Properties predicted by machine learning

- Zr2S3NF2 [R-3m]: ML-r²SCAN+rVV10 formation energy -2.18 eV/atom
- CdMgSe (75% Cd)/Cd0.625Mg0.375Se0.9375Te0.0625 heterojunction on In0.5Ga0.5Sb(001): ML-HSE06 + SOC (remark: this method failed a lab check) conduction band discontinuity ΔEc (positive if higher in Cd0.625Mg0.375Se0.9375Te0.0625) 0.15 eV